Surrogate-model predictions

Task: estimate the estimated HSE06 result for Na replacing a Ge atom paired with W replacing a Ge atom in zinc-blende SiGe (an ordered alloy).
Answer: binding energy (positive if they attract) (Na_Ge(-2) + W_Ge(+1) → Na_Ge–W_Ge(-1)) 1.11 eV

Task: estimate the ML-HSE06 result for one Te atom in place of a host O atom and the Ga-on-Si substitution side by side in sinoite (Si2N2O).
Answer: pair binding energy (Ga_Si(+1) + Te_O(+2) → Ga_Si–Te_O(+3)) 2.91 eV

Task: estimate the surrogate HSE06 result for the nearest-neighbour pair of a single Mo atom replacing Hf and a single Na interstitial in HfO2 (space group Pca21).
Answer: binding energy of the complex formed via Mo_Hf(+1) + Na_i(+1) → Mo_Hf–Na_i(+2) 0.01 eV

Q: What does surrogate HSE06 give for one Sn atom in place of a host Al atom with an interstitial O atom as its nearest neighbour in α-Al2O3 (space group R-3c)?
A: The complex binding energy for total charge -3 is 0.12 eV.

Q: What does ML-predicted HSE06 give for As on Al's site next to interstitial Be in rhombohedral LaAlO3 (space group R-3c)?
A: The reaction energy gain for As_Al(-2) + Be_i(0) → As_Al–Be_i(-2) is 1.08 eV.

Q: What does surrogate HSE06 give for Ge on Zn's site next to a vacancy of O in wurtzite ZnO (space group P63mc)?
A: The binding energy of the +4 complex is -1.93 eV.

Task: estimate the ML-predicted HSE06 result for a nearest-neighbor pair of nitrogen replacing an aluminum atom and an arsenic atom occupying a nitrogen site in wurtzite AlN.
Answer: binding energy with the Fermi level at the conduction band's bottom 2.5 eV

Task: estimate the surrogate HSE06 result for tantalum substituting for gallium beside cadmium on the gallium site in wurtzite GaN (remark: shallow levels aren't counted).
Answer: position of the +1/0 level above the VBM 2.94 eV

Q: What does ML-HSE06 give for interstitially diffusing O with charge +2 in 4H-SiC?
A: The migration energy is 3.09 eV.

Task: estimate the estimated HSE06 result for Na replacing a Zr atom next to a Ni atom at an interstitial site in zircon, ZrSiO4.
Answer: charge-conserving binding energy for Na_Zr(-3) + Ni_i(+1) → Na_Zr–Ni_i(-2) 1.99 eV

Q: What does estimated HSE06 give for a complex of a F atom occupying an O site and Na on the Si site in α-quartz SiO2?
A: The charge-conserving binding energy for F_O(+1) + Na_Si(-1) → F_O–Na_Si(0) is 3.58 eV.

Q: What does estimated HSE06 give for the 1NN complex of C at a site normally held by O with N on the O sublattice in β-Ga2O3?
A: The binding energy in the neutral charge state is 1.56 eV.

Q: What does ML-HSE06 give for the first-neighbour pair formed by the W_Zr substitutional defect and Ca on the Zr sublattice in monoclinic ZrO2?
A: The neutral binding energy is 5 eV.

Q: What does estimated r2SCAN give for Zr on the Al site paired with a Al vacancy with charge -2 in zinc-blende AlAs?
A: The rate-limiting migration barrier is 1.97 eV.

Task: estimate the surrogate HSE06 result for a single Be atom replacing C in the first coordination shell of substitutional Be on the C site in diamond.
Answer: binding energy (Fermi level at the valence band's top) 4.24 eV

Task: estimate the estimated HSE06 result for a complex of Zr on the O site and an extra, interstitial Na atom in Hf0.5Zr0.5O2 in hafnia's polar orthorhombic form, with Hf and Zr in alternate (001) planes.
Answer: binding energy of the neutral pair 1.21 eV

Q: What does ML-predicted HSE06 give for a nearest-neighbor pair of a Fe_i interstitial and Te at a Si site in diamond cubic Si (space group Fd-3m) (remark: shallow levels aren't counted)?
A: The transition level for +1/0 relative to the VBM is 0.89 eV.

Task: estimate the ML-estimated HSE06 result for Al on B's site next to F on As's site in cubic BAs (space group F-43m).
Answer: binding energy of the pair in charge state +1 1.4 eV

Q: What does estimated r2SCAN give for the interstitial La atom with charge +3 in ZnSe (space group F-43m) (zinc-blende)?
A: The activation energy for migration is 1.25 eV.

Q: What does ML-estimated r2SCAN give for interstitial O atoms carrying total charge 0 in MoS2 (bulk 2H)?
A: The diffusion barrier is 1.36 eV.

Task: estimate the surrogate HSE06 result for one Ga atom in place of a host Sn atom immediately neighbouring Ca at a site normally held by Sn in rutile SnO2.
Answer: binding energy (positive if they attract) (Fermi level at mid-gap) 0.03 eV

Q: What does ML-estimated HSE06 give for the first-neighbour pair formed by N on the Se sublattice and the Hf-on-W substitution in bulk 2H-WSe2?
A: The fixed-charge binding energy for Hf_W(-1) + N_Se(-1) → Hf_W–N_Se(-2) is 0.06 eV.

Q: What does ML-HSE06 give for the 0 state of Ag(i) in MgO (rock-salt)?
A: The kinetic barrier to long-range diffusion is 0.28 eV.

Q: What does ML-estimated HSE06 give for the first-neighbour pair formed by a single O interstitial and Fe substituting for Zn in zinc-blende ZnS (space group F-43m)?
A: The stabilization energy of the pair in Fe_Zn(0) + O_i(-2) → Fe_Zn–O_i(-2) is 0.27 eV.

Q: What does ML-HSE06 give for a zinc atom occupying an yttrium site beside substitutional oxygen on the yttrium sublattice in cubic Y2O3?
A: The binding energy of the -3 complex is 0.23 eV.

Q: What does ML-predicted HSE06 give for the C_F-Li_Ca complex in CaF2 (space group Fm-3m) (remark: shallow levels aren't counted)?
A: The ε(-2/-3) − E_V is 7.34 eV.

Q: What does estimated HSE06 give for W on In's site next to Zr on In's site in crystalline InGaZnO4, with Ga and Zn ordered in rows?
A: The fixed-charge binding energy for W_In(+3) + Zr_In(+1) → W_In–Zr_In(+4) is -0.57 eV.

Task: estimate the estimated r2SCAN result for the Te interstitial carrying total charge +1 in WS2 (bulk 2H).
Answer: rate-limiting migration barrier 0.98 eV

Q: What does surrogate r2SCAN give for mobile interstitial Sc with charge +3 in zinc-blende ZnTe?
A: The activation energy for migration is 1.15 eV.

Q: What does ML-HSE06 give for Sn on Sc's site next to W on Sc's site in bixbyite Sc2O3?
A: The charge-neutral pair binding energy is 1.49 eV.

Task: estimate the surrogate r2SCAN result for Cu(Si) diffusing via V(Si) in NiSi (orthorhombic).
Answer: migration enthalpy 1.66 eV

Task: estimate the ML-estimated HSE06 result for the nearest-neighbour configuration of Mg occupying one Cd site and a vacancy on the Te sublattice in zinc-blende CdTe.
Answer: energy released by the reaction Mg_Cd(0) + v_Te(0) → Mg_Cd–v_Te(0) 0.14 eV